# ML estimates for known or invented materials (not first-principles results)

| formula | symmetry | case | method | remark | result |
|---|---|---|---|---|---|
| GaRu$_{3}$Sc$_{4}$ | R$\bar{3}$m | - | ML-r2SCAN meta-GGA | - | predicted band gap 0.00 eV |
| Sn$_{3}$CoV$_{6}$Ge$_{3}$ | P$\bar{4}$3m | - | ML-r2SCAN meta-GGA | - | shear modulus 53 GPa |
| Zn$_{4}$Zr$_{5}$ | I4/mmm | (110) face | ML-r2SCAN meta-GGA | - | surface energy 1.75 J/m² |
| single-layer Bi$_{2}$Se$_{3}$/NiAl (110) | - | - | ML-r²SCAN+rVV10 | - | unrelaxed work of separation 1.56 J/m² |
| laurionite-type BaOHI | - | C$_{\mathrm{O}}$ defect | ML-DD-RSH-CAM | further charges may be stable | transition level above valence band (+1/0) 3.80 eV |
| Fe$_{5}$CaAs$_{2}$ | Immm | - | ML-r2SCAN meta-GGA | - | energy of formation -0.23 eV per atom |
| a-Ta-Cu-Hf-Ti (14 at.% Cu, 12 at.% Hf and 9 at.% Ti, balance Ta) | - | - | ML-r2SCAN meta-GGA | a learned potential made the glass | density 14.22 g/cm³ |
| single-layer SnSe$_{2}$/Sn (100) | - | - | ML-r²SCAN+rVV10 with HSE06 band edges | this method failed a lab check | electron barrier 0.06 eV |